Machine-learning estimates, not calculations

Task: estimate the ML-predicted r²SCAN+rVV10 result for rutile RuO2 (100)/rhombohedral Bi (0001).
Answer: interface separation energy 0.64 J/m^2

Task: estimate the ML-predicted r²SCAN+rVV10 result for Pm-3m Sr3SnO(110) on P3121 BeF2(10-11) (remark: this method failed a lab check: work of separation).
Answer: interface separation energy 0.88 J/m^2

Q: What does ML-predicted r²SCAN+rVV10 give for antiperovskite Ti3AlC (100)/tetragonal Mn2Au (001)?
A: The interface separation energy is 3.2 J/m^2.

Task: estimate the ML-predicted r²SCAN+rVV10 result for Fm-3m Al(110) on Immm V3B4(110).
Answer: interface separation energy 3.15 J/m^2

Task: estimate the ML-predicted r²SCAN+rVV10 result for α-Ta (100)/rhombohedral BaGeF6 (11-20) (remark: this method failed a lab check: work of separation).
Answer: interface separation energy 1.04 J/m^2

Q: What does ML-predicted r²SCAN+rVV10 give for Pm-3m BaNbO3(100) on Pm-3n W(100)?
A: The interface separation energy is 3.05 J/m^2.

Task: estimate the ML-predicted r²SCAN+rVV10 result for rhombohedral KLaTe2 (10-14)/monoclinic ZnWO4 (010).
Answer: interface separation energy 0.89 J/m^2

Task: estimate the ML-predicted r²SCAN+rVV10 result for rhombohedral Ti2O3 (01-12)/α-MoGe2 (001).
Answer: interface separation energy 1.86 J/m^2

Task: estimate the ML-predicted r²SCAN+rVV10 result for cubic NaF (100)/rhombohedral Ca2AsI (0001).
Answer: interface separation energy 0.14 J/m^2

Task: estimate the ML-predicted r²SCAN+rVV10 result for Pnma ZrGe(110) on I-42m Cu2CdSnS4(001) (remark: this method failed a lab check: work of separation).
Answer: interface separation energy 1.17 J/m^2

Q: What does ML-predicted r²SCAN+rVV10 give for Fm-3m Au(110) on Fddd TiSi2(001)?
A: The interface separation energy is 2.95 J/m^2.

Q: What does ML-predicted r²SCAN+rVV10 give for orthorhombic Ni3B (001)/fcc Rh (100)?
A: The interface separation energy is 5.08 J/m^2.

Q: What does ML-predicted r²SCAN+rVV10 give for fcc Pb (110)/orthorhombic Ca2Ge (100) (remark: this method failed a lab check: work of separation)?
A: The interface separation energy is 1.21 J/m^2.

Q: What does ML-predicted r²SCAN+rVV10 give for cubic HfRu (100)/cubic GaAs (110) (remark: this method failed a lab check: work of separation)?
A: The interface separation energy is 2.95 J/m^2.

Q: What does ML-predicted r²SCAN+rVV10 give for fcc Co (110)/cubic NiMnSb (100)?
A: The interface separation energy is 3.89 J/m^2.

Q: What does ML-predicted r²SCAN+rVV10 give for P63/mmc ZrNi3(0001) on Fm-3m PtIn2(111)?
A: The interface separation energy is 2.47 J/m^2.

Task: estimate the ML-predicted r²SCAN+rVV10 result for rhombohedral Ni3Se2 (10-11)/WC-type MoP (10-10).
Answer: interface separation energy 1.49 J/m^2

Task: estimate the ML-predicted r²SCAN+rVV10 result for hexagonal Pt2B (10-10)/fcc Au (100).
Answer: interface separation energy 2.59 J/m^2

Task: estimate the ML-predicted r²SCAN+rVV10 result for Tl (0001) on Si-ended RuSi (111) (remark: this method has passed no lab check, and failed one on pairs that react).
Answer: work of interfacial separation per unit area 1.34 J/m^2

Q: What does ML-predicted r²SCAN+rVV10 give for monoclinic ZnV2O6 (201)/trigonal Tm2O2S (0001)?
A: The interface separation energy is 1.09 J/m^2.

Task: estimate the ML-predicted r²SCAN+rVV10 result for cubic LaNi2 (110)/face-centered cubic Ag (100).
Answer: interface separation energy 2.25 J/m^2

Task: estimate the ML-predicted r²SCAN+rVV10 result for hexagonal Pd2Si (11-21)/orthorhombic LaGaO3 (110) (remark: this method failed a lab check: work of separation).
Answer: interface separation energy 1.17 J/m^2

Q: What does ML-predicted r²SCAN+rVV10 give for hexagonal Co (0001)/cubic GeTe (110) (remark: this method failed a lab check: work of separation)?
A: The interface separation energy is 1.86 J/m^2.

Q: What does ML-predicted r²SCAN+rVV10 give for cubic Cu3NbSe4 (110)/orthorhombic InS (100)?
A: The interface separation energy is 0.41 J/m^2.